# A fitted model's guesses for materials that may not exist

We ran ML-r2SCAN on MgCo2O4 (Pnma) and found that its mh* is 6.5 m_0.

We ran ML-r2SCAN+rVV10 on the CaTiO3(001) (orthorhombic perovskite structure)/CoAl(110) interface (remark: this method failed a lab check) and found that its reversible work per unit area to separate the interface into two free surfaces is 1.30 J/m².